Estimates from a network trained on simulations for known or invented materials (not calculations):

We ran ML-r2SCAN meta-GGA on the Mg<sub>3</sub>Pt(10-10) surface (P6<sub>3</sub>/mmc) and found that its tensile surface stress averaged over directions is 1.17 N/m. We ran ML-r2SCAN meta-GGA on the IrPt<sub>3</sub>Si<sub>4</sub>(1 0 0) surface (Pnma) and found that its tensile surface stress averaged over directions is 1.17 N/m. We ran ML-r2SCAN+U on the (100) surface of Li3CoO3 (P-1) and found that its tensile surface stress averaged over directions is 0.47 N/m. We ran ML-r2SCAN meta-GGA on the Nd<sub>3</sub>GeCrS<sub>7</sub>(11-20) surface (P6<sub>3</sub>) and found that its tensile surface stress averaged over directions is 0.52 N/m.